Within an ML model of the study of adsorption in HSE06 (starting from r²SCAN's structures), the (001) surface of Co4SiAg (space group Pnma) is found to have an energy of oxygen adsorption with the Heyd–Scuseria–Ernzerhof (HSE06) functional of 1.1 eV. Within ML-r2SCAN meta-GGA, a (100) slab of Sc5Se6S2 (space group P2_1, monoclinic) is found to have an electron work function of 5.8 eV. Within ML-r²SCAN+D3, a-Ge50Al8Se32Te10 (remark: a learned potential made the glass) is found to have an energy of formation of -0.1 eV per atom. Within ML-r²SCAN with HSE06 band edges, ZrSi2 on GaN(10-10) (remark: this method failed a lab check) is found to have a ΦBn of 0.7 eV. Ni(001) on LaGaO3(120) (orthorhombic perovskite structure) was studied in ML-r²SCAN+rVV10 (remark: this method failed a lab check), where its work of separation equals 1.7 J m⁻². Within ML-r2SCAN meta-GGA, Zr3TiNi4As8 (space group R3, rhombohedral) is found to have an intraband plasma frequency of 2.6 eV. Within ML-HSE06 hybrid DFT, BaLa2RuO6(O2) (space group P2/m) is found to have a predicted band gap of 1.2 eV. Ti3NiGa2N (space group P-1) was studied in ML-r2SCAN meta-GGA, where its resistivity ρ at 300 K equals 81 μΩ-cm.